# Values estimated by a neural network for real and hypothetical materials

## tetragonal Sc8Zn2Mo12Se3S20 (space group P4/nmm)
ML-r²SCAN results
incompressibility: 81 GPa

## trigonal Mg4Cu11NiPt10 (space group P-31m)
ML-r²SCAN results
incompressibility: 175 GPa